Rough figures, taken from calculations and perturbed at random.

For the ZrRh3/Ga2AsP (001) interface (remark: this method failed its lab check), we find the approximate r2SCAN with HSE06 band edges Schottky barrier Φ_n to be about 0.71 eV.
The approximate HSE06 value of the complex binding energy for neutral defects (energy cost of separating the pair) for the silicon–silicon complex (Si_Al–Si_Al) in rhombohedral LAO (R-3c) is about -0.26 eV.
Based on approximate HSE06, the max. E_TS over solute jumps for diffusion of sulfur-site nitrogen via sulfur vacancies in bulk 2H-molybdenum disulphide (P6_3/mmc, 1+ charge state) (remark: In r2SCAN, at the highest saddle, a mostly empty level lies below the host's valence edge, so the defect may not quite hold this charge there) is estimated at 3.5 eV.
For the migration barrier for 3D percolation of bromine interstitial migration in tetragonal STO (I4/mcm, 1- charge state) (remark: r2SCAN's barrier changed by +0.34 eV from the smaller supercell to the larger, so it may not be converged in the cell's size), approximate HSE06 yields about 1.9 eV.
Approximate HSE06 + SOC predicts the band offset VBM(Hg0.375Mg0.625Te) − VBM(Cd0.6875Mg0.3125Te) for Hg0.375Mg0.625Te/Cd0.6875Mg0.3125Te on Hg0.375Mg0.625Te(001) to be 0.1 eV.
Next is the zirconium–vacancy complex (Zr_Hf–V_O) in HfO2 (hafnia) (Pca2_1), where approximate r²SCAN puts the (0/+) charge transition level above the VBM at 3.0 eV.
